These calculated values have been blurred a little, so none is exact

[approximate HSE06] 4H-SiC, As incorporated on the Si sublattice neighboring Ti incorporated on the Si sublattice (As_Si–Ti_Si): binding energy (positive if they attract) (Fermi level at the conduction band's bottom) = 0.55 eV
[approximate HSE06] monoclinic HfO2 in P21/c, In on Hf's site next to S on O's site (remark: a level of In_Hf–S_O may be missing): binding energy (positive if they attract) (In_Hf(-1) + S_O(+4) → In_Hf–S_O(+3)) = 1.68 eV